Estimated by a model fitted to DFT

Within ML-estimated hybrid DFT (HSE06), diffusion of interstitial vanadium in hafnium oxide (HfO2) (No. 14) (monoclinic, triply positive) is found to have a migration barrier of 2.58 eV. Within ML-estimated hybrid DFT (HSE06), B on Ga's site next to Zr on Ga's site in β-Ga2O3 (C2/m) is found to have a binding energy (positive if they attract) (B_Ga(0) + Zr_Ga(+1) → B_Ga–Zr_Ga(+1)) of 0.19 eV. Within ML-DFT (r2SCAN), diffusion of interstitial Au in silicon carbide (SiC) (No. 216) (3C, singly negative) is found to have a migration barrier of 1.76 eV. Within ML-estimated hybrid DFT (HSE06), the C_O–Al_i pair in theta-alumina is found to have a binding energy (positive if they attract) (C_O(+2) + Al_i(+3) → C_O–Al_i(+5)) of -1.53 eV.